Machine-learning estimates, not calculations

crystal & method & remark & interfacial work of separation [J/m^2] \\
\hline
cubic Ba$_3$SnO (100)/cubic SrO (100) interface & estimated r2SCAN+rVV10 & this method failed a lab check: work of separation & 0.69 \\
tetragonal Ta$_5$Si$_3$ (101)/rhombohedral Cr$_2$O$_3$ (01$\bar{1}$2) interface & estimated r2SCAN+rVV10 & this method failed a lab check: work of separation & 2.8 \\
orthorhombic Cr$_3$C$_2$ (001)/hexagonal ZnO (11$\bar{2}$0) interface & estimated r2SCAN+rVV10 & this method failed a lab check: work of separation & 2.76 \\
orthorhombic YSi (111)/cubic Rh$_2$P (111) interface & estimated r2SCAN+rVV10 & - & 2.86 \\
orthorhombic PtGeSe (010)/cubic SrTiO$_3$ (100) interface & estimated r2SCAN+rVV10 & - & 0.58 \\
TiAl(101) on Na2O(110) (antifluorite structure) & estimated r2SCAN+rVV10 & this method failed a lab check: a work of adhesion's change between two substrates & 1.38 \\
P-4m2 AlInAs2(112) [zincblende (110)] on Fd-3m ZnAl2O4(110) & estimated r2SCAN+rVV10 & - & 1.47 \\
rhombohedral Ba$_2$PCl (0001)/orthorhombic InS (010) interface & estimated r2SCAN+rVV10 & - & 0.64 \\
rhombohedral Y$_2$C (0001)/tetragonal Mg$_2$NF (101) interface & estimated r2SCAN+rVV10 & this method failed a lab check: work of separation & 1.06 \\
Ni (111)/LaPO$_4$ (010) interface & estimated r2SCAN+rVV10 & this method failed a lab check: a work of adhesion's change between two substrates & 0.77 \\
tetragonal NaMgAs (101)/orthorhombic PdP$_2$O$_6$ (010) interface & estimated r2SCAN+rVV10 & - & 1.11 \\
cubic HfN (100)/cubic ZnSe$_2$ (100) interface & estimated r2SCAN+rVV10 & this method failed a lab check: work of separation & 2.27 \\
P6/mmm ZrB2(0001) on P21/c Pt5Se4(001) & estimated r2SCAN+rVV10 & - & 3.57 \\
Cmc21 Si2N2O(110) on Fm-3m ScN(100) & estimated r2SCAN+rVV10 & - & 1.75 \\
cubic Na$_2$S (111)/cubic GaAs (111)A interface & estimated r2SCAN+rVV10 & - & 0.52 \\
orthorhombic KAuO$_2$ (010)/tetragonal InGaAs$_2$ (100) [zincblende (110)] interface & estimated r2SCAN+rVV10 & - & 0.28 \\
orthorhombic SrSn (010)/hexagonal BaAg$_5$ (10$\bar{1}$0) interface & estimated r2SCAN+rVV10 & - & 1.14 \\
orthorhombic W$_2$C (111)/cubic Mg$_2$Si (110) interface & estimated r2SCAN+rVV10 & this method failed a lab check: work of separation & 2.87 \\
tetragonal Hf$_2$Ge (211)/cubic HfRu (110) interface & estimated r2SCAN+rVV10 & - & 3.96 \\
P-6m2 WN(0001) on Pm-3n Nb3Pt(110) & estimated r2SCAN+rVV10 & - & 6.02 \\
cubic PbS (110)/orthorhombic SrHfO$_3$ (001) interface & estimated r2SCAN+rVV10 & - & 1.06 \\
orthorhombic V$_2$MoO$_8$ (010)/rhombohedral RbHoS$_2$ (0001) interface & estimated r2SCAN+rVV10 & - & 0.49 \\
P6322 Ni3N(0001) on Cmmm Ta5B6(010) & estimated r2SCAN+rVV10 & - & 6.25 \\
orthorhombic CoGe$_2$ (110)/cubic ThN (100) interface & estimated r2SCAN+rVV10 & - & 2.63 \\
Re (0001)/Sr-ended SrVO$_3$ (001) interface & estimated r2SCAN+rVV10 & this method has passed no lab check, and failed one on pairs that react & 1.18 \\
Tl(0001) on MoO2(100) (tugarinovite structure) & estimated r2SCAN+rVV10 & this method has passed no lab check, and failed one on pairs that react & 0.74 \\
cubic HfRu (100)/cubic K (110) interface & estimated r2SCAN+rVV10 & - & 1.15 \\
hexagonal Zr (0001)/TiSi$_2$ (111) (Fddd) interface & estimated r2SCAN+rVV10 & - & 3.46 \\
P63/mmc Sr(10-11) on R-3 Y6WO12(11-20) & estimated r2SCAN+rVV10 & this method failed a lab check: work of separation & 1.23 \\
P-6m2 TaN(11-20) on Cmce Ga(100) & estimated r2SCAN+rVV10 & - & 2.71 \\
rhombohedral B$_6$As (10$\bar{1}$1)/orthorhombic AgCuS (100) interface & estimated r2SCAN+rVV10 & - & 1.78 \\
I4/mcm Ta5Si3(101) on Fm-3m ZrO2(111) & estimated r2SCAN+rVV10 & this method failed a lab check: work of separation & 1.75 \\